Neural-network predictions for materials that may not exist (not calculations)

We ran ML-HSE06 hybrid DFT on RbCu4As3O12 (space group C2/c, #15) and found that its predicted energy gap is 3.8 eV.

When UTe7O24 (space group R-3m, #166) is calculated with ML-r2SCAN meta-GGA, the m_e* is 0.8 mₑ.